crystal  theory  remark  electron barrier [eV]
amorphous Ga0.8Ti0.2O1.37N0.15/1L-WSe2 interface  ML-r2SCAN with hybrid band edges  a learned potential made the glass; this method failed a lab check  0.0
amorphous Ta0.7Ti0.3O2.35/InGaAs2 interface  ML-r2SCAN with hybrid band edges  a learned potential made the glass; this method failed a lab check  1.8
amorphous Ti0.7Zn0.3O1.7/4H-SiC interface  ML-r2SCAN with hybrid band edges  a learned potential made the glass; this method failed a lab check  -0.2
amorphous La0.6Ca0.4O1.3/Si interface  ML-r2SCAN with hybrid band edges  a learned potential made the glass; this method failed a lab check  1.5
amorphous Al0.8Mg0.2O1.4 on 4H-SiC  ML-r2SCAN with hybrid band edges  a learned potential made the glass; this method failed a lab check  0.8
amorphous Ti0.6Si0.4O2 on Ge  ML-r2SCAN with hybrid band edges  a learned potential made the glass; this method failed a lab check  1.8
amorphous Si0.7Ga0.3O1.85/Ge7Sn interface  ML-r2SCAN with hybrid band edges  a learned potential made the glass; this method failed a lab check  3.3
amorphous Nd0.9In0.1O1.5/SiGe interface  ML-r2SCAN with hybrid band edges  a learned potential made the glass; this method failed a lab check; 4f levels left out  1.7